Properties predicted by machine learning for known or invented materials.

Crystal  Symmetry  System  Theory  Remark  Result
rhombohedral lithium niobate (LiNbO$_{3}$)  R3c, No. 161  Pr substituting for Li (Pr$_{Li}$), in the growth that favours it most  ML-r2SCAN with HSE06 band edges  further charges may be stable  formation energy with Fermi level in mid gap -1.7 eV
rhombohedral AsCuGeS  R3m, No. 160  Cr substituting for Cu (Cr$_{Cu}$), in the growth that favours it most  ML-r2SCAN with HSE06 band edges  further charges may be stable  formation energy with Fermi level in mid gap 1.5 eV
YScO3  Pnma  interstitial K, in the growth that favours it most  ML-r2SCAN with HSE06 band edges  further charges may be stable  formation energy with Fermi level in mid gap 6.3 eV
orthorhombic ordered Sr$_{0.75}$Ca$_{0.25}$O  Cmmm, No. 65  Li substituting for Ca (Li$_{Ca}$), in the growth that favours it most  ML-r2SCAN with HSE06 band edges  further charges may be stable  formation energy with Fermi level in mid gap 0.1 eV
triclinic BaO$_{21}$V$_{8}$  P$\bar{1}$, No. 2  Mo substituting for vanadium (Mo$_{V}$)  an ML model of the study of a defect (r2SCAN, against HSE06's band edges)  further charges may be stable  defect's formation energy in mid-gap, under the growth that favours it -1.3 eV
monoclinic Li$_{5}$S$_{4}$Y  P2/m, No. 10  N substituting for S (N$_{S}$), in the growth that favours it most  ML-r2SCAN+rVV10 with HSE06 band edges  further charges may be stable  formation energy with Fermi level in mid gap 1.5 eV
orthorhombic NiO$_{3}$SrZn  Pmmm, No. 47  Li substituting for Sr (Li$_{Sr}$), in the growth that favours it most  ML-r2SCAN with HSE06 band edges  further charges may be stable  formation energy with Fermi level in mid gap 0.6 eV
monoclinic LaSiTe$_{3}$  P2$_{1}$/c, No. 14  Te self-interstitial (Te$_{i}$), in the growth that favours it most  ML-r2SCAN with HSE06 band edges  further charges may be stable  formation energy with Fermi level in mid gap 1.6 eV
NbInBi2O7  Pna21  Nb on Bi's site, in the growth that favours it most  ML-r2SCAN with HSE06 band edges  further charges may be stable  formation energy with Fermi level in mid gap 0.8 eV
Cd3(AsO4)2  R-3m  interstitial Ni, in the growth that favours it most  ML-r2SCAN with HSE06 band edges  further charges may be stable  formation energy with Fermi level in mid gap -0.3 eV
SiSe2  Ibam  As on Si's site, in the growth that favours it most  ML-r2SCAN+rVV10 with HSE06 band edges  further charges may be stable  formation energy with Fermi level in mid gap 1.0 eV
hexagonal CuLiS  P6$_{3}$/mmc, No. 194  Cu vacancy (V$_{Cu}$), in the growth that favours it most  ML-r2SCAN+rVV10 with HSE06 band edges  further charges may be stable  formation energy with Fermi level in mid gap -0.6 eV
Cd2Br3Cl  Pm  Se on Br's site  an ML model of the study of a defect (r2SCAN+rVV10, against HSE06's band edges)  further charges may be stable  defect's formation energy in mid-gap, under the growth that favours it 0.9 eV
tetragonal ordered CuIn$_{0.5}$Al$_{0.5}$Te$_{2}$  I$\bar{4}$, No. 82  Mg substituting for In (Mg$_{In}$), in the growth that favours it most  ML-r2SCAN+rVV10 with HSE06 band edges  further charges may be stable  formation energy with Fermi level in mid gap -0.1 eV
trigonal mercury selenide (HgSe)  P3$_{2}$21, No. 154  Li interstitial defect (Li$_{i}$)  an ML model of the study of a defect (r2SCAN, against HSE06's band edges)  further charges may be stable  defect's formation energy in mid-gap, under the growth that favours it 0.3 eV
orthorhombic ordered Sr$_{0.5}$Ca$_{1.5}$Bi$_{2}$Te$_{3}$O$_{2}$  Fddd, No. 70  Te antisite on the O site (Te$_{O}$), in the growth that favours it most  ML-r2SCAN with HSE06 band edges  further charges may be stable  formation energy with Fermi level in mid gap 2.6 eV